A machine-learned model estimated all of the following values to approximate the stated functional; they are not calculations or measurements. Some random noise has been added.

The surrogate r2SCAN+rVV10 number for the work of separation (relaxed, with the impurity staying on whichever surface gives the lower energy) of TiAl(101)/HfO2(-111) (baddeleyite structure) with F at an areal density of 6.9 nm^-2 between film and substrate (remark: this method failed a lab check: a work of adhesion's change between two substrates) is 0.79 J/m².
With the surrogate r2SCAN functional, the relaxed work of separation for Ag(111) on α-MoB-type WB(112) with B at 8.7 atoms per nm² between them (remark: not checked against measurements) works out to 1.6 J/m2.
For reference, the surrogate r2SCAN+rVV10 work of separation for an overlayer of Sn(100) on wolframite-type ZnWO4(010) with F at a coverage of 0.20 ML at the buried interface (remark: this method failed a lab check: a work of adhesion's change between two substrates) is 0.52 J/m2.
Method: surrogate r2SCAN; property: relaxed work of separation; structure: NbC(001) (rock salt structure) coated with Mo(110), with 7.0e14 F atoms per square centimetre at the boundary (remark: not checked against measurements); value: about 0.7 J/m².
For the relaxed interfacial work of separation for an interface holding a sheet density of 1.0e15 O atoms per cm² between Al(111) and Nb-ended NbB2(0001) (aluminium diboride structure) (remark: this method has passed no lab check, and failed one on pairs that react), the surrogate r2SCAN+rVV10 value is 2.2 J/m².
For the work of separation of Sb(0001) deposited over O impurities at 8.4e14 cm⁻² on MoO2(010) (tugarinovite structure) (remark: this method has passed no lab check, and failed one on pairs that react), surrogate r2SCAN+rVV10 yields about 0.42 J/m2.
Surrogate r2SCAN+rVV10 | Cu(111) on N-ended TaN(10-12) (tungsten carbide structure) with 5.8e14 F atoms per square centimetre where the two meet (remark: this method has passed no lab check, and failed one on pairs that react) | relaxed separation work (lower of the values for leaving the impurity on the film or on the substrate) | 0.3 J/m2
The short answer is that the surrogate r2SCAN impurity-modified work of separation for an interface holding 7.2 C atoms per square nanometre between Pt(001) and wurtzite-type ZnO(10-10) (remark: not checked against measurements) is 1.2 J/m².
Within the surrogate r2SCAN+rVV10 approximation, the relaxed separation work (lower of the values for leaving the impurity on the film or on the substrate) for the RuAl(110)/Sr-ended SrHfO3(101) (orthorhombic perovskite structure) interface with 2.3 atoms/nm² of Mn (remark: this method failed a lab check: a work of adhesion's change between two substrates) takes the value 1.7 J/m².
